Estimates from a network trained on simulations (not simulated directly).

Sr2PtAg3Si4 (P-4m2, #115) by ML-r2SCAN => predicted band gap with spin-orbit coupling 0.0 eV
Fm-3m ScS(100) on P-6m2 WC(10-10), fit 3 by ML-r²SCAN+rVV10 => contact potential -2.7 eV
Hf2NiAs (P21/m) by ML-r2SCAN => interband ε2 (1.5 eV) 17
MgNb5CuSn3Pd8 (Cmce, #64) by ML-r2SCAN => states at the Fermi level 0.55 per eV per atom
Al4In4Ge (P4mm) by ML-PBEsol => states at Fermi level 0.42 per eV per atom
Co2Zn3Si (Fd-3m, #227) by ML-r2SCAN => log moment slope with log volume 5.5
Mg3Zr2Ni2O9 (Cmcm, #63) by ML-r²SCAN+U => zero point energy 67 meV/atom
SnGeTeAs4S7 (P3m1, #156) by ML-r²SCAN+rVV10 => cohesive energy 3.3 eV/atom
Cs4Re2BI3F12 (P3, #143) by ML-r²SCAN+rVV10 => highest phonon frequency 1138 cm-1
LiAgVTe3 (P21/m, #11) by ML-r²SCAN+rVV10 => resistivity times mean free path along worst axis 103 ×10⁻¹⁶ Ω m²
TiRuOsGe (F-43m, #216) by ML-r2SCAN => interband ε2 (5 eV) 16
Sr2CeSbO6 (C2/m), at 300 K by ML-r²SCAN+U => four phonon percent of heat carrying phonons scattering 14
B2PoSe (P-6m2, #187) by ML-r²SCAN+rVV10 => isochoric specific heat at 298 K 0.24 J/(g K)
Cu5Ga (Cmmm, #65) by ML-r2SCAN => reflectance (450 nm) 50 %
Ba2CaFe2O6 (R-3m) by ML-r²SCAN+U => hydrostatic bulk modulus 86 GPa
La15Al12CrSi21Ni28 (P-4m2) by ML-r2SCAN => elastic constant (C33) 173 GPa
ScZr2F11 (Ibam), at 300 K by ML-r2SCAN => lattice thermal conductivity in 100 nm grains 1.6 W/(m K)
Sc2TiRh5B2 (P4/mbm, #127) by ML-r2SCAN => reflectance (633 nm) 49 %
MgHf2ZrSb4 (Imma) by ML-r2SCAN => resistivity times mean free path along worst axis 24 ×10⁻¹⁶ Ω m²
LiMnIr6 (Pmna, #53) by ML-r2SCAN => permittivity at 633 nm (ε1) -13
TaRh (P4/nmm, #129) by ML-r2SCAN => vibrational free energy (1000 K) -421 meV/atom
P8H20Tl14Ni (P-1, #2) by ML-r²SCAN+rVV10 shifted to the HSE06 gap => direct absorption at 589 nm 9 per μm
La6ZnSe2S3 (C2/m) by ML-r2SCAN => interband ε2 (0.75 eV) 37
Zr5InAl4 (P4/mmm, #123) by ML-r2SCAN => width of hyperbolic range 0.00 eV
TeO3(11-20)/TlBr(110) heterostructure by ML-r²SCAN+rVV10 with HSE06 band edges => conduction offset (film less substrate) -1.4 eV
Y2Ga (I4/mmm) by ML-r²SCAN+rVV10 => elastic constant (C66) 41 GPa
Ca3Mg2 (P4/mbm) by ML-r2SCAN => permittivity at 633 nm (ε2) 3
LaAc3W4O14 (P-1, #2) by ML-r²SCAN+U => elastic constant (C33) 268 GPa
hexagonal MoS2(0001) on top of TiS3(001) by ML-r²SCAN+rVV10 => interface dipole 0.1 eV
AuAlF6 (R-3m, #166) by ML-r2SCAN => distance to the next valence band 0.01 eV
HoAgOS (R-3m, #166) by ML-r²SCAN shifted to the HSE06 gap => refractive index at 589 nm (along c) 2.6
CsNa2MnH5 (Immm, #71) by ML-HSE06 => predicted least direct gap 2.8 eV